Surrogate-model predictions for materials that may not exist (not first-principles results):

ML-r2SCAN predicts that Ir2RhGa in Fm-3m, #225 has a normalized volume derivative of the magnetic moment, (V/M)(dM/dV) of 3.57.
ML-r2SCAN+rVV10 predicts that Sr2V2TeSe2S5 in P4/mbm has a normalized volume derivative of the magnetic moment, (V/M)(dM/dV) of 1.05.
ML-r2SCAN+U gives PbTaMoO6 in P4_2nm, #102 a normalized volume derivative of the magnetic moment, (V/M)(dM/dV) of 0.32.
ML-r2SCAN gives Ti3MoN4 in Cmmm, #65 a normalized volume derivative of the magnetic moment, (V/M)(dM/dV) of 6.08.
ML-r2SCAN+U predicts that CuSc3O(PO4)3 in P21/m has a normalized volume derivative of the magnetic moment, (V/M)(dM/dV) of 0.01.
ML-r2SCAN predicts that BaCu2(AsO4)2 in P1, #1 has a normalized volume derivative of the magnetic moment, (V/M)(dM/dV) of 0.04.
ML-r2SCAN predicts that TiCu3Si3 in P4/nmm has a normalized volume derivative of the magnetic moment, (V/M)(dM/dV) of 3.80.
ML-r2SCAN predicts that Nb2CoIn3 in P6_3/mmc, #194 has a normalized volume derivative of the magnetic moment, (V/M)(dM/dV) of 1.59.